# Approximate values from a learned model for real and hypothetical materials (not calculations)

[ML-DFT (r2SCAN)] Sc in contact with Al2O3 (remark: a learned potential made the glass): unrelaxed W_sep = 4.60 J/m^2
[ML-DFT (r2SCAN)] AgPd in contact with ZrO2, interfacial oxygen 7 nm⁻² (remark: a learned potential made the glass): unrelaxed W_sep = 2.55 J/m^2